1. Bi6SeO12 [R-3]: ML-r²SCAN hole effective mass including the polaron correction 3.1 m0
2. monoclinic gold magnesium telluride (AuMgTe) [P2<sub>1</sub>/c, #14]: ML-r2SCAN+rVV10 and r2SCAN hole effective mass including the polaron correction 0.36 m0
3. rhombohedral LaCoO<sub>3</sub>: ML-r2SCAN+U hole effective mass including the polaron correction 2.9 m0
4. SnMoSe5 [P3]: ML-r2SCAN+rVV10 and r2SCAN hole effective mass including the polaron correction 1.7 m0
5. orthorhombic YSr<sub>2</sub>BTe<sub>5</sub> [Cmc2<sub>1</sub>, #36]: ML-r2SCAN+rVV10 and r2SCAN hole effective mass including the polaron correction 0.8 m0
6. tetragonal Cs<sub>5</sub>S<sub>2</sub>I [I4/mcm, #140]: ML-r2SCAN+rVV10 and r2SCAN hole effective mass including the polaron correction 7 m0
7. orthorhombic hafnium magnesium nickel sulfide (Hf<sub>5</sub>Mg<sub>2</sub>Ni<sub>3</sub>S<sub>15</sub>) [Pmc2<sub>1</sub>, #26]: ML-r2SCAN+rVV10 and r2SCAN hole effective mass including the polaron correction 2.1 m0
8. monoclinic SnCdAg<sub>2</sub>Se<sub>2</sub>S<sub>2</sub> [C2, #5]: ML-r²SCAN hole effective mass including the polaron correction 0.7 m0
9. trigonal scandium indium selenide (ScIn<sub>3</sub>Se<sub>6</sub>) [P-31m, #162]: ML-r2SCAN+rVV10 and r2SCAN hole effective mass including the polaron correction 1.5 m0
10. trigonal Hf<sub>2</sub>Sn<sub>2</sub>PAuSe<sub>9</sub> [P3m1, #156]: ML-r2SCAN+rVV10 and r2SCAN hole effective mass including the polaron correction 1.3 m0
11. monoclinic GaInCdSe<sub>2</sub>S<sub>2</sub> [C2, #5]: ML-r²SCAN hole effective mass including the polaron correction 0.8 m0
12. orthorhombic barium rhodium telluride (BaRhTe) [Fdd2, #43]: ML-r²SCAN hole effective mass including the polaron correction 1.2 m0
13. orthorhombic GaInH<sub>5</sub>N<sub>9</sub> [Pmc2<sub>1</sub>, #26]: ML-r²SCAN hole effective mass including the polaron correction 8 m0
14. orthorhombic calcium yttrium copper telluride (CaYCuTe<sub>3</sub>) [Cmcm, #63]: ML-r²SCAN hole effective mass including the polaron correction 0.5 m0
15. Ag2HgSnTe3S [Cm]: ML-r2SCAN+rVV10 and r2SCAN hole effective mass including the polaron correction 0.4 m0
16. tetragonal magnesium aluminum titanium nitride (MgAl<sub>2</sub>TiN<sub>4</sub>) [I-42m, #121]: ML-r²SCAN hole effective mass including the polaron correction 2.5 m0
17. orthorhombic zinc antimony nitride [Cmc2<sub>1</sub>, #36]: ML-r²SCAN hole effective mass including the polaron correction 1.3 m0
18. monoclinic Al<sub>3</sub>Sr<sub>4</sub>BS<sub>10</sub> [P2<sub>1</sub>, #4]: ML-r2SCAN+rVV10 and r2SCAN hole effective mass including the polaron correction 5 m0
19. monoclinic magnesium indium titanium oxide (MgIn<sub>2</sub>TiO<sub>6</sub>) [Pc, #7]: ML-r²SCAN hole effective mass including the polaron correction 9 m0
20. monoclinic SnAsSe [Cm, #8]: ML-r2SCAN+rVV10 and r2SCAN hole effective mass including the polaron correction 0.4 m0
21. monoclinic Sn<sub>4</sub>Sr<sub>2</sub>O<sub>9</sub>F<sub>2</sub> [C2/m, #12]: ML-r²SCAN hole effective mass including the polaron correction 13 m0
22. orthorhombic CdAg<sub>2</sub>SiSe<sub>2</sub>S<sub>2</sub> [Fmm2, #42]: ML-r²SCAN hole effective mass including the polaron correction 1.0 m0
23. tetragonal platinum titanium oxide (PtTiO<sub>4</sub>) [I4<sub>1</sub>md, #109]: ML-r²SCAN hole effective mass including the polaron correction 2.4 m0
24. monoclinic copper silver bismuth oxide (CuAgBiO<sub>3</sub>) [P2<sub>1</sub>/m, #11]: ML-r2SCAN+rVV10 and r2SCAN hole effective mass including the polaron correction 3.6 m0
25. monoclinic K-Ga-Al-Sn compound K<sub>2</sub>GaAlSn<sub>4</sub> [Cc, #9]: ML-r²SCAN hole effective mass including the polaron correction 0.35 m0
26. triclinic cesium strontium zinc arsenide (CsSr<sub>2</sub>Zn<sub>2</sub>As<sub>3</sub>) [P-1, #2]: ML-r²SCAN hole effective mass including the polaron correction 0.6 m0
27. tetragonal calcium telluride (CaTe<sub>2</sub>) [I4/mcm, #140]: ML-r2SCAN+rVV10 and r2SCAN hole effective mass including the polaron correction 0.30 m0
28. Ag2ZnSnSeS3 [Cm]: ML-r2SCAN+rVV10 and r2SCAN hole effective mass including the polaron correction 0.7 m0
29. monoclinic thallium aluminum sulfide (TlAl<sub>3</sub>S<sub>6</sub>) [P2<sub>1</sub>/m, #11]: ML-r2SCAN+rVV10 and r2SCAN hole effective mass including the polaron correction 2.1 m0
30. Pb2ZrTiO6 [P4mm]: ML-r²SCAN hole effective mass including the polaron correction 0.9 m0
31. orthorhombic potassium aluminum telluride (KAlTe<sub>2</sub>) [Fdd2, #43]: ML-r²SCAN hole effective mass including the polaron correction 1.3 m0
32. ZnGa2SiN4 [I-42m]: ML-r²SCAN hole effective mass including the polaron correction 1.3 m0